# Surrogate-model predictions for real and hypothetical materials (not first-principles results)

Q: What does ML-r2SCAN give for a Pd2B/c-BN(001) Schottky junction?
A: The interfacial energy is 4.14 J/m2.

Task: estimate the ML-r²SCAN+U+rVV10 result for Cs5MnCl8 [Cmmm].
Answer: effective mass of electrons 13.4 m₀

Task: estimate the ML-r²SCAN with HSE06 band edges result for ZrBi on ZnO(10-10) (remark: this method failed a lab check).
Answer: n-type barrier height -0.44 eV

Q: What does ML-r2SCAN give for W5Sb3 [I4/mcm] (remark: without LO-TO splitting)?
A: The highest-frequency Γ mode without LO–TO splitting is 269 cm^-1.